Estimated by a model fitted to DFT

crystal, symmetry, case, method, migration barrier [eV]
hafnium oxide, No. 29, "migration of the Pd interstitial, polar orthorhombic, doubly positive", surrogate hybrid DFT (HSE06), 2.67
silicon carbide, No. 216, "Si-vacancy-assisted migration of Si-site Sn, 3C, net charge 0", ML-DFT (r2SCAN), 5.57